Estimated by a model fitted to DFT

ML-predicted hybrid DFT (HSE06) run on baddeleyite-type hafnium(IV) oxide, (Si_{Hf} + Mn_{i}) complex (remark: shallow levels aren't counted) finished: (+/2+) charge transition level above the VBM = 2.75 eV